At the ML-r²SCAN+rVV10 level, Ge2H24C6SN16O3 in No. 15 shows a shear modulus μ of 6.6 GPa.